# Predictions of a model fitted to DFT for materials that may not exist

When the calcium gold selenide Ca3AuSe2 [Immm] is calculated with ML-r²SCAN+rVV10, the elastic constant (C11) is 91 GPa. We ran ML-r²SCAN+rVV10 on cubic CsH(111)/trigonal CaI2(0001) and found that its interface dipole is -0.35 eV. We ran ML-DFT-r2SCAN on Ag7PbBi2B15O30 [R32] and found that its hole mass (in the ab plane) is 5.1 m_e. We ran ML-DFT-r2SCAN on Sc2Pd2Ru15 intermetallic [R-3m] and found that its absorption of a small sphere in water (400 to 700 nm) is 7.56 μm²/μm³. We ran ML-HSE06 + SOC on the junction between Ge0.90625Sn0.09375 and Si0.375Ge0.625, strained to Si0.75Ge0.25 (001) and found that its estimated first layer's gap is 0.301 eV. We ran ML-r²SCAN+rVV10 on ordered CdTe0.2S0.8 [I-4] and found that its widest phonon gap is 52 cm-1. When ordered ScHfSb0.5P0.5 [I4mm] is calculated with ML-DFT-r2SCAN, the mean sound speed is 2.93 km/s. We ran ML-r²SCAN + SOC on U3HgPO3F18 [Fm-3m] and found that its conduction spin splitting is 0.0 meV. When Mg5TaO12 [C2/m] is calculated with ML-DFT-HSE06, the hole density of states mass is 5.0 m_e. When Ta0.66Ba0.25Bi0.09O2.035 glass is calculated with ML-r²SCAN with HSE06's shift (remark: a learned potential made the glass; this method failed a lab check), the refractive index at 633 nm is 2.014. We ran ML-r²SCAN+U on the francium iron fluoride Fr2FeF5 [C2/m] and found that its magnetic moment is 0.000 μB/atom. We ran ML-r²SCAN + SOC on Mg4BiTe2I [I4/mmm] and found that its valence spin splitting coefficient α is 0.0000 eV Å. When ordered Na0.5K0.5NiF3 [R-3] is calculated with ML-DFT-r2SCAN, the electron mass (in the ab plane) is 13.0 m_e. When Hf0.59Nb0.41O2.205 glass is calculated with ML-r²SCAN with HSE06's shift (remark: a learned potential made the glass; this method failed a lab check), the refractive index at 633 nm is 2.143. We ran ML-DFT-r2SCAN on TaVO3F4 [Pm] and found that its magnetic moment is 0.000 μB/atom. We ran ML-DFT-r2SCAN on PtIn4 [P4/mmm] and found that its least unscreened plasma energy over polarisations is 6.70 eV.